Neither calculated nor measured, every value below is a machine-learned model's estimate of what the named method would find. Some random noise has been added.

At the ML-estimated r2SCAN level, the segregation energy (best interface site versus semiconductor bulk, negative values favour pile-up) for substitutional selenium on the Si site at an interface site in the LaGe/Si (001) stack (remark: an idealized interface) is -3.5 eV.
For a system consisting of a P_Ge-As_Ge pair in α-Ge, the ML-estimated HSE06 E_bind for neutral pair from neutral constituents (positive means attraction) is 0.46 eV.
For Sn (100) in contact with Hf-terminated aluminium diboride-structured HfB2 (0001) across an interface containing 2.9 atoms/nm² of fluorine (remark: this method has passed no lab check, and failed one on pairs that react), ML-estimated r2SCAN+rVV10 gives the interfacial work of separation as about 2.1 J m-2.
The ML-estimated r2SCAN data give the best-site segregation energy for interstitial ruthenium where BaGe6 (relaxed from COD 4341768) meets Si (110) (remark: an idealized interface) as -1.40 eV.
Modelling Pt in an interstitial position complexed with H in an interstitial position (Pt(i)–H(i)) in α-SnO with ML-estimated HSE06, one finds that the binding energy E_b for neutral pair from neutral constituents (positive if bound) is 1.6 eV.
Here the interfacial work of separation for the Ni (001)-on-O-terminated delafossite-structured PtCoO2 (0001) interface carrying chlorine at a dose of 6.3e14 cm^-2 (remark: this method has passed no lab check, and failed one on pairs that react) is given by ML-estimated r2SCAN+rVV10 as about 0.4 J m-2.
Density functional theory with ML-estimated HSE06 puts the binding energy E_b (neutral defects, positive if bound) for the Pt_Si–Au_i complex in 3C-SiC (F-43m) at about 2.42 eV.
The ML-estimated r2SCAN number for the segregation energy (negative when the best interface site is more stable than a site inside the semiconductor) of the Lu/SiGe (110) heterointerface hosting boron at a site normally held by Si (remark: an idealized interface) is about -0.9 eV.
